* Rb3InV2O8 (P-3m1): ML-r²SCAN+U volumetric mass density 4.29 g/cc
* InSbTe4 (P2/m): ML-r²SCAN+rVV10 volumetric mass density 6.53 g/cc
* Ru2InSi (P21/m): ML-r²SCAN volumetric mass density 9.4 g/cc
* Ti20Al11Os33 (P-3): ML-r²SCAN volumetric mass density 13.7 g/cc